Estimated by a model fitted to DFT

ML-predicted HSE06 predicts that the Be_Si-N_i pair in 4H-SiC (remark: shallow levels aren't counted) has a ε(0/-1) measured down from the conduction band edge of 1.73 eV.